Estimates for ideal, clean interfaces

CuAu(001) (P4/mmm) covered by Nb₄N₅(100) (I4/m); estimated r2SCAN+rVV10; work of separation 2.4 J/m²
CdSe(110) (F4̄3m) covered by Tl(0001) (P6₃/mmc); estimated r2SCAN+rVV10 (remark: this method failed a lab check: work of separation); work of separation 0.4 J/m²
P63/mmc Re(0001) on Pm-3m Sr3SnO(100); estimated r2SCAN+rVV10; work of separation 2.1 J/m²
CaF₂(110) (Fm3̄m) covered by ErMg(100) (Pm3̄m); estimated r2SCAN+rVV10 (remark: this method failed a lab check: work of separation); work of separation 1.2 J/m²
Fd-3m Co3O4(111) on Cmc21 Si2N2O(100); estimated r2SCAN+rVV10; work of separation 2 J/m²
KYS₂(0001) (R3̄m) covered by Au(110) (Fm3̄m); estimated r2SCAN+rVV10 (remark: this method failed a lab check: work of separation); work of separation 0.4 J/m²
CuGaSe₂(103) (I4̄2d) covered by CoPt(100) (P4/mmm); estimated r2SCAN+rVV10 (remark: this method failed a lab check: work of separation); work of separation 2.3 J/m²
P63/mmc Ti2AlN(0001) on Pnma Ni2Si(100); estimated r2SCAN+rVV10; work of separation 4.8 J/m²
Ag₂ZnSnS₄(001) (I4̄2m) covered by Co₂FeAl(110) (Fm3̄m); estimated r2SCAN+rVV10 (remark: this method failed a lab check: work of separation); work of separation 1 J/m²
NdBO₃(101) (Pnma) covered by Mo₂C(010) (Pbcn); estimated r2SCAN+rVV10 (remark: this method failed a lab check: work of separation); work of separation 1.7 J/m²
InGaO₃(0001) (P6₃/mmc) covered by InVO₄(010) (Cmcm); estimated r2SCAN+rVV10; work of separation 1.8 J/m²
As₂Te₃(001) (C2/m) covered by NbP(103) (I4₁md); estimated r2SCAN+rVV10 (remark: this method failed a lab check: work of separation); work of separation 0.8 J/m²